Estimated by a model fitted to DFT

We ran surrogate r2SCAN+rVV10 on AuCu3-type TmIn3(110) on top of cubic lithium telluride (110) (remark: this method failed a lab check: work of separation) and found that its work of separation is 0.94 J/m².
When hexagonal manganese bismuth (10-10) on top of CrB-type nickel monoboride (010) is calculated with surrogate r2SCAN+rVV10, the work of separation is 1.55 J/m².
When cubic barium zirconate (100) on top of orthorhombic potassium aurate (010) is calculated with surrogate r2SCAN+rVV10, the work of separation is 0.54 J/m².
When rhombohedral bismuth(0001) on top of tetragonal bismuth oxyfluoride (001) is calculated with surrogate r2SCAN+rVV10 (remark: this method failed a lab check: work of separation), the work of separation is 0.31 J/m².
We ran surrogate r2SCAN+rVV10 on Fm-3m NaBr(100) on Pm-3m BaZrO3(100) and found that its work of separation is 0.95 J/m².
We ran surrogate r2SCAN+rVV10 on MAX-phase V2GaC(0001) on top of trigonal germanium dioxide (10-11) (remark: this method failed a lab check: work of separation) and found that its work of separation is 3.56 J/m².
When tetragonal tin dioxide (110) on top of fluorite calcium fluoride (110) is calculated with surrogate r2SCAN+rVV10, the work of separation is 1.12 J/m².
When tetragonal niobium tetratelluride (110) on top of hcp osmium(10-10) is calculated with surrogate r2SCAN+rVV10, the work of separation is 1.98 J/m².
We ran surrogate r2SCAN+rVV10 on tetragonal barium ditelluride (100) on top of rhombohedral Ba2PCl(10-14) and found that its work of separation is 0.71 J/m².
When I4/m Ti5Te4(100) on Pnma IrGe(011) is calculated with surrogate r2SCAN+rVV10, the work of separation is 1.3 J/m².
We ran surrogate r2SCAN+rVV10 on hexagonal technetium(10-11) on top of hexagonal cadmium selenide (10-10) (remark: this method failed a lab check: work of separation) and found that its work of separation is 1.75 J/m².
We ran surrogate r2SCAN+rVV10 on bcc molybdenum(100) on top of tetragonal pentavanadium trisilicide (110) and found that its work of separation is 5.01 J/m².
When Sc(0001) on TiAl-ended Ti3AlN(001) (antiperovskite structure) is calculated with surrogate r2SCAN+rVV10 (remark: this method has passed no lab check, and failed one on pairs that react), the work of separation is 3.03 J/m².
We ran surrogate r2SCAN+rVV10 on I41/amd YVO4(110) on Pnma BaBr2(101) and found that its work of separation is 0.64 J/m².
We ran surrogate r2SCAN+rVV10 on orthorhombic Cu2SnTe3(010) on top of tetragonal Ti5Si4(100) and found that its work of separation is 2 J/m².
When fcc copper(110) on top of C15 MgCu2(111) is calculated with surrogate r2SCAN+rVV10, the work of separation is 3.06 J/m².
When rhombohedral Bi4Se3(0001) on top of cubic tantalum nitride (100) is calculated with surrogate r2SCAN+rVV10, the work of separation is 1.01 J/m².
We ran surrogate r2SCAN+rVV10 on hexagonal Zr5Al3C(10-10) on top of cubic scandium fluoride (100) (remark: this method failed a lab check: work of separation) and found that its work of separation is 0.85 J/m².
We ran surrogate r2SCAN+rVV10 on Im-3m Fe(110) on P-6m2 MoP(10-11) and found that its work of separation is 4.14 J/m².
We ran surrogate r2SCAN+rVV10 on Fm-3m Rh(100) on I4/mcm Co2B(211) and found that its work of separation is 4.94 J/m².
We ran surrogate r2SCAN+rVV10 on δ-NbN(100) on top of trigonal AgScSe2(10-12) (remark: this method failed a lab check: work of separation) and found that its work of separation is 1.24 J/m².
When cubic LuPd(100) on top of cubic Cu3Au(100) is calculated with surrogate r2SCAN+rVV10, the work of separation is 3.29 J/m².
We ran surrogate r2SCAN+rVV10 on trigonal Ni2In3(01-11) on top of Td-WTe2(001) and found that its work of separation is 0.76 J/m².
We ran surrogate r2SCAN+rVV10 on Pm-3m TbHg(100) on I4/mcm Ta2B(001) and found that its work of separation is 3.48 J/m².
When A15 Nb3Te(100) on top of cubic iron rhodium (100) is calculated with surrogate r2SCAN+rVV10, the work of separation is 4.02 J/m².
When η′-Cu6Sn5(001) on top of tetragonal hafnium dihydride (101) is calculated with surrogate r2SCAN+rVV10, the work of separation is 1.96 J/m².
When β-W(100) on top of monoclinic Nb2Se(001) is calculated with surrogate r2SCAN+rVV10, the work of separation is 2.84 J/m².
When Pm-3m FeCo(110) on R-3m BaGeF6(11-20) is calculated with surrogate r2SCAN+rVV10 (remark: this method failed a lab check: work of separation), the work of separation is 0.6 J/m².
When ZrSi2-type hafnium digermanide (001) on top of hexagonal AuSn(0001) is calculated with surrogate r2SCAN+rVV10, the work of separation is 1.96 J/m².
We ran surrogate r2SCAN+rVV10 on orthorhombic scandium digermanide (021) on top of delafossite PtCoO2(0001) and found that its work of separation is 5.01 J/m².
We ran surrogate r2SCAN+rVV10 on L12 NbRh3(110) on top of hexagonal hafnium diboride (0001) and found that its work of separation is 6.07 J/m².
When Pm-3m MgPd(100) on P42/n Zr3Ge(100) is calculated with surrogate r2SCAN+rVV10, the work of separation is 3.71 J/m².